Estimates for ideal, clean interfaces

When the interface between thallium(0001) and aluminum fluoride (10−10) is calculated with ML-predicted r2SCAN+rVV10 (remark: this method failed a lab check: a work of adhesion's change between two substrates), the work of separation is 0.26 J m-2.

We ran ML-predicted r2SCAN+rVV10 on cubic HfW₂(110) deposited on tetragonal CdZnTe₂(112) [zincblende (110)] (remark: this method failed a lab check: work of separation) and found that its work of separation is 2.27 J m-2.